rhombohedral CS2V2 [No. 166] | ML-r2SCAN+rVV10 | estimated band gap 0.0 eV
CrPdPtC [Cmcm] | ML-r2SCAN meta-GGA | enthalpy of formation -0.1 eV/atom
CeIr2O2C [I4/mmm] | ML-r2SCAN meta-GGA | enthalpy of formation -1.4 eV/atom
CuMnSnS4 [Imma], (103) surface | ML-r2SCAN meta-GGA | specific surface energy 0.5 J/m²
NdOCl(001)/monoclinic ZrO2(111) stack | ML-r2SCAN+rVV10 with HSE06 band edges (remark: 4f levels left out) | valence-band offset (NdOCl minus ZrO2) -0.1 eV
WTe7O24 [P-1], (10-1) surface, from the bulk band edges | ML-r2SCAN meta-GGA | VBM depth below vacuum 8.7 eV
interface of KxAg1−xNbO3 (x = 0.5) with KNbO3, (001) orientation, at the in-plane lattice constant of BaSn0.5Ge0.5O3 | an ML model of a dielectric-dependent hybrid+SOC (remark: this method failed a lab check) | valence-band offset (K0.5Ag0.5NbO3 minus KNbO3) 0.2 eV
orthorhombic barium manganese aluminum oxide (Ba4Mn4AlO13) [No. 55] | ML-r2SCAN+U and HSE06 | total (electronic + ionic) dielectric constant 17
MoTe2 monolayer covered by a-Hf2Ta2O9 | ML-r2SCAN with hybrid band edges (remark: a learned potential made the glass; this method failed a lab check) | CBO (barrier for electrons) 1.0 eV
orthorhombic Nb-Mo-Rh compound Nb4Mo3Rh [No. 47], (301) surface plane | ML-r2SCAN meta-GGA | electron work function 4.4 eV
αII-vanadium oxyphosphate, Cr on the vanadium site | ML-r2SCAN+rVV10 with HSE06 band edges (remark: further charges may be stable) | (0/-) defect level above the top of the valence band 2.3 eV
orthorhombic scandium germanide (Sc5Ge2) [No. 55], neutral Ge monovacancy, Ge-rich conditions | ML-r2SCAN meta-GGA | formation energy E_f 3.7 eV
rhombohedral GeHg2Li2O [No. 166], neutral O monovacancy, O-rich conditions | ML-r2SCAN+rVV10 | formation energy E_f 4.4 eV
ScVO4(101) with a Ge(111) overlayer | ML-r2SCAN+rVV10 (remark: this method failed a lab check) | ideal work of separation (W_sep) 0.8 J/m²
hexagonal CaSO3 (calcium sulfite) [No. 194], (10-10) surface plane | ML-r2SCAN meta-GGA | VBM depth below vacuum 5.7 eV
orthorhombic strontium niobium chromium germanide (SrNb2Cr4Ge6) [No. 38] | ML-r2SCAN meta-GGA | intrinsic resistivity at 300 K 155 μΩ-cm
tetragonal erbium silver germanide (ErAgGe) [No. 127], (221) surface plane | ML-r2SCAN meta-GGA | electron work function 3.9 eV
orthorhombic As3GeRb5 [No. 62], (100) surface plane | ML-RPBE | energy of nitrogen adsorption with the revised Perdew–Burke–Ernzerhof (RPBE) functional 1.3 eV
Sr2F5 [Ibam] | ML-r2SCAN meta-GGA | shear modulus 35 GPa
orthorhombic CeO2 (cerium dioxide) [No. 61] | ML-HSE06 hybrid DFT | enthalpy of formation -3.5 eV/atom
C30H22Te2N2O4Cu [P-1] | ML-HSE06 hybrid DFT | estimated band gap 2.4 eV
KErTe2(10-14)/AlGaAs2(001) [zincblende (100)] stack | ML-r2SCAN+rVV10 with HSE06 band edges (remark: 4f levels left out) | valence-band offset (KErTe2 minus AlGaAs2) -0.3 eV
Na2TaMoSe4 [P-6m2] | ML-r2SCAN meta-GGA | valence-band hole effective mass 1.3 m_e
tetragonal C6K2LaS2 [No. 82] | ML-r2SCAN meta-GGA | plasma energy ħω_p 2.8 eV